Calculated results with some random noise added

According to approximate HSE06, the Si_B-H_i complex in BN (F-43m) has an energy of the +2/0 transition above the valence band top of 2.53 eV.

At the approximate HSE06 level, the Sc_Hf substitutional defect immediately neighbouring Y on the Hf sublattice in polar orthorhombic HfO2 (remark: the host may rearrange around Sc_Hf–Y_Hf(+1); a lower state of Sc_Hf–Y_Hf(+1) may be missing; the host may rearrange around Sc_Hf–Y_Hf(0)) shows a +1/0 thermodynamic level (from VBM) of 0.12 eV.

At the approximate HSE06 level, a nearest-neighbor pair of a Li_i interstitial and Zn substituting for Ga in beta-Ga2O3 (C2/m) shows a +1/0 level relative to the VBM of 0.57 eV.

According to approximate r2SCAN, interstitial Na atoms in the +1 charge state in GaN (wurtzite) has a migration barrier (along [0 0 1]) of 2.51 eV.